# Machine-learning estimates for materials that may not exist (not simulated directly)

We ran ML-r²SCAN on Co with Mn in solid solution (700 K) and found that its free energy change per solute atom on segregation from the bulk to grain boundaries is -0.2 eV.
We ran ML-r²SCAN on Cu with Au in solid solution (550 K) and found that its free energy change per solute atom on segregation from the bulk to grain boundaries is -0.3 eV.